Surrogate-model predictions

ML-predicted r2SCAN+rVV10 run on CrB4(100) deposited on hexagonal Si3N4(10-10) (remark: this method failed a lab check: work of separation) finished: ideal work of separation = 3.4 J/m^2
ML-predicted r2SCAN+rVV10 run on Fm-3m ZrN(100) on Fm-3m ErAs(100) finished: ideal work of separation = 1.37 J/m^2
ML-predicted r2SCAN+rVV10 run on NiS(11-20) deposited on TiAl3(112) finished: ideal work of separation = 2.49 J/m^2
ML-predicted r2SCAN+rVV10 run on P-3m1 Nd2O2Se(0001) on Pnma YCuS2(001) finished: ideal work of separation = 0.67 J/m^2